These calculated values have been blurred a little, so none is exact

Compound, Symmetry, Case, Functional, Remark, Result
4H-SiC, P63mc, Be on Si's site next to Be on Si's site, approximate HSE, Be_Si–Be_Si can rearrange into a lower defect, (3-/2-) defect level above the top of the valence band 1.75 eV
wurtzite AlN, P63mc, S on N's site next to a vacancy of N, approximate HSE, -, (2+/3+) defect level below the bottom of the conduction band 5.09 eV
h-BN, P63/mmc, Al on B's site next to B on N's site, approximate HSE, -, (0/+) defect level above the top of the valence band 1.24 eV
cubic Sc2O3, -, complex of substitutional F on the O site and an O monovacancy, approximate HSE, -, (0/+) defect level below the bottom of the conduction band 0.94 eV
monoclinic Ga2O3, -, complex of substitutional Ca on the Ga site and substitutional Li on the Ga site, approximate HSE, -, "association energy (neutral defects, > 0 is attractive) 1.85 eV"
zincblende BAs, "F-43m, No. 216", "interstitial Ta (Ta_i) diffusion, q = +1", approximate r²SCAN, -, 3D migration energy barrier Em 2.84 eV
α-Al2O3, R-3c, Ge on Al's site next to a vacancy of Al, approximate HSE, Ge_Al–v_Al(+2) can rearrange into a lower defect; the host may rearrange around Ge_Al–v_Al(+2); Ge_Al–v_Al can rearrange into a lower defect; the host may rearrange around v_Al(+1); v_Al can rearrange into a lower defect, "association energy (Ge_Al^{+} + V_Al^{+} ⇌ (Ge_Al-V_Al)^{2+}, > 0 is attractive) -0.15 eV"
diamond cubic Si, "Fd-3m, No. 227", complex of a substitutional Se impurity and an interstitial Ni atom, approximate HSE, -, "association energy (Fermi energy at the valence band edge, > 0 is attractive) -0.25 eV"